Surrogate-model predictions

## NaCl-type NdS(100)/MoSi2-type TaNi₂(001) interface
surrogate r²SCAN+rVV10 results
work of separation: 2.12 J/m²

## hexagonal FeSn(202̄1)/hexagonal SrAs(101̄0) interface
surrogate r²SCAN+rVV10 results
remark: this method failed a lab check: work of separation
work of separation: 1.38 J/m²

## tetragonal Ti₅Si₄(001)/tetragonal K₂PdCl₄(001) interface
surrogate r²SCAN+rVV10 results
remark: this method failed a lab check: work of separation
work of separation: 1.96 J/m²

## Fm-3m Ag(110) on I23 Bi12SiO20(110)
surrogate r²SCAN+rVV10 results
remark: this method failed a lab check: work of separation
work of separation: 0.86 J/m²

## fcc Cu(110)/trigonal ZrTe₂(0001) interface
surrogate r²SCAN+rVV10 results
work of separation: 1.24 J/m²

## cubic Ir(111)/CaCu5-type YCo₅(0001) interface
surrogate r²SCAN+rVV10 results
work of separation: 4.89 J/m²

## cubic MgAg(110)/orthorhombic RuSb₂(110) interface
surrogate r²SCAN+rVV10 results
remark: this method failed a lab check: work of separation
work of separation: 1.57 J/m²

## cubic LaH₂(111)/fcc Co(100) interface
surrogate r²SCAN+rVV10 results
work of separation: 2.54 J/m²